Rough figures, taken from calculations and perturbed at random.

System: R-3m Ti8C5(01-12)/Pm-3m YPd3(110); functional: approximate r2SCAN+rVV10; work of separation: about 3.67 J/m².
Density functional theory with approximate HSE06 puts the transition level above valence band (+1/0) for Mg replacing B adjacent to a H interstitial defect in hexagonal BN at 0.3 eV.
Estimated unrelaxed work of separation for the Sn3Pt/amorphous zirconia interface (remark: a learned potential made the glass) (approximate r2SCAN): about 0.34 J/m².
The short answer is that the approximate r2SCAN top of the highest hop in which the guest moves for Hf-vacancy-assisted migration of Hf-site La in orthorhombic HfO2 (Pca2_1, polar orthorhombic, q=-5) (remark: The r2SCAN search in 96 sites also met a path whose top is at only about 2.7 eV) is 2.91 eV.
Evaluating the binding energy (positive if they attract) (between neutral defects) for C replacing O adjacent to Ga replacing Zr in baddeleyite (ZrO2) with approximate HSE06 gives 4.07 eV.
Approximate r2SCAN (VASP, relaxed) puts the shift of the electron barrier for a-Ti0.50Si0.50/Si interface model 9 with Sb_Si in plane 4 (site 1, 4 Si in the first shell) at about -0.24 eV.
In this work, the unrelaxed work of separation for monolayer BiOBr on NbSe2 at the approximate r2SCAN+rVV10 level is 0.6 J/m².
For the unrelaxed work of separation for the crystalline HfNb/amorphous alumina interface, with 7 O/nm² at the interface (remark: a learned potential made the glass), the approximate r2SCAN value is 2.75 J/m².
The binding energy (positive if they attract) (La_Ca(-1) + O_F(-1) → La_Ca–O_F(-2)) obtained with approximate PBE0 for La replacing Ca adjacent to O replacing F in cubic CaF2 (remark: the host may rearrange around La_Ca–O_F(-2); the host may rearrange around La_Ca(-1)) is about 0.08 eV.
The approximate r2SCAN energy relative to the main interface site (in place of Si, in the interior of Si0.5Ge0.5) for C in place of Ge or Si at the interface of Si0.5Ge0.5 on Si(111) (1.95×10¹⁴ per cm²) (remark: the alloy is an ordered stand-in) is about 0.12 eV.
Density functional theory with approximate r2SCAN+rVV10 with HSE06 band edges puts the electron barrier for iron(110) on diamond-structured carbon(001) at 4.0 eV.
Applied to chromium on a zinc selenide (001) substrate (remark: this method failed a lab check: a barrier's change between two contacts on one III–V crystal; this method failed a lab check: a barrier's change between two nitrides or other such compounds on Si or Ge), approximate r2SCAN with HSE06 band edges gives the hole barrier as about 0.89 eV.
Density functional theory with approximate r2SCAN (VASP, relaxed) puts the segregation energy from the bulk for the Sb dopant occupying Si site 2 in the film of an a-Ti0.50(Si,Ge)0.50-on-Si0.5Ge0.5 contact (coordination 4 Ti + 2 Ge + 1 Si, sample 21) at about -1.3 eV.
For the transition level above valence band (+2/+1) for a P-on-In antisite defect adjacent to Se replacing P in InP, the approximate HSE06 value is -0.14 eV.
Here the hole barrier for LuSi on Si(001), with segregated Li (remark: this method failed its lab check) is given by approximate r2SCAN with HSE06 band edges as 0.56 eV.
Note on Sb for Si in plane 1 (site 1, with 4 Si as neighbours) at a contact of amorphous Pt0.50Si0.50 on Si, sample 1: segregation energy from the bulk with approximate r2SCAN (VASP, unrelaxed) is about -1.06 eV.
